Learned estimates of DFT results for materials that may not exist.

Calculations on tetragonal NiF2(100) contacted by α-Al(100) with ML-r²SCAN+rVV10 with HSE06 band edges (remark: this method failed a lab check) yield an n-SBH of 2.26 eV.
With ML-DFT (r2SCAN), we obtain for crystalline Lu3Mg/amorphous ZrO2 (remark: a learned potential made the glass; this method failed a lab check) an effective metal work function of 3.50 eV.